Approximate values from a learned model for known or invented materials.

We ran ML-DD-RSH-CAM on interstitial H in PbUO4 [Pbcm] (remark: further charges may be stable) and found that its (0/+) defect level below the bottom of the conduction band is 1.7 eV.

When a Cu interstitial defect in Sr2In2O5 [C2/m, #12] is calculated with ML-DD-RSH-CAM (remark: further charges may be stable), the (0/+) defect level below the bottom of the conduction band is 0.5 eV.

We ran ML-DD-RSH-CAM on a vacancy on the I sublattice in NbI2Cl2 [Immm, #71] (remark: further charges may be stable) and found that its (0/+) defect level below the bottom of the conduction band is 0.9 eV.

When the In self-interstitial in In7BiN8 [Cm, #8] is calculated with ML-r2SCAN with HSE06 band edges (remark: further charges may be stable), the (0/+) defect level below the bottom of the conduction band is 0.0 eV.

We ran ML-r2SCAN with HSE06 band edges on antisite Cd on the Rb sublattice in RbCdP3O9 [Pnma, #62] (remark: further charges may be stable) and found that its (0/+) defect level below the bottom of the conduction band is 2.5 eV.

We ran ML-r2SCAN with HSE06 band edges on Mg-site Al in 1:2 ordered perovskite Ca3MgNb2O9 (remark: further charges may be stable) and found that its (0/+) defect level below the bottom of the conduction band is 0.5 eV.

When O-site H in LaZnPO [P4/nmm, #129] is calculated with ML-HSE06 (remark: further charges may be stable), the (0/+) defect level below the bottom of the conduction band is 0.0 eV.

We ran ML-r2SCAN with HSE06 band edges on Gd on Ge's site in Ge5Si11 [Cm] (remark: further charges may be stable; 4f levels left out) and found that its (0/+) defect level below the bottom of the conduction band is 0.8 eV.

When Ga on V's site in Mg2VN3 [Cmc21] is calculated with ML-DD-RSH-CAM (remark: further charges may be stable), the (0/+) defect level below the bottom of the conduction band is 2.7 eV.

We ran ML-HSE06 on substitutional Al in silicon (Si) [Fd-3m, #227] (remark: further charges may be stable) and found that its (0/+) defect level below the bottom of the conduction band is 1.2 eV.

When antisite Bi on the F sublattice in Ca2BiF [P2_1/c, #14] is calculated with ML-HSE06 (remark: further charges may be stable), the (0/+) defect level below the bottom of the conduction band is 1.3 eV.

When interstitial H in CoAs2 [P21/c] is calculated with ML-r2SCAN with HSE06 band edges (remark: further charges may be stable), the (0/+) defect level below the bottom of the conduction band is 0.0 eV.